ML-r2SCAN predicts that TiNi₄Pt (C2/m) has an estimated electronic band gap of 0.00 eV. ML-HSE06 gives amorphous Sb74Y26 oxide (remark: a learned potential made the glass) an estimated energy gap including band tails of 3.78 eV. ML-r2SCAN+U gives Nd₂Mo₂O₇ (I4₁/a) (at 300 K) a lattice contribution to thermal conductivity in the isotopically pure limit of 3.18 W/mK. an ML model of a dielectric-dependent hybrid+SOC predicts that CaZrO3/SrSnO3 on SrTiO3(001) (remark: this method failed a lab check) has a barrier height for electrons going from CaZrO₃ to SrSnO₃ of -1.93 eV. ML-r2SCAN gives a neutral Se-site vacancy in K₂ZnGeSe₄ (P2/c) (Se-rich) an energy of formation of 1.58 eV. ML-PBEsol+U gives Ni₂ZrO₄ (Fd3̄m) an electronic contribution to the dielectric constant of 5.00. ML-r2SCAN+rVV10 gives the AgSc₅Se₈(110) surface (F4̄3m) (from the bulk band edges) an ionization potential (IP) of 5.86 eV. ML-r2SCAN predicts that the Ag₃In/GaAs(110) contact has an energy per unit interface area of 0.74 J/m².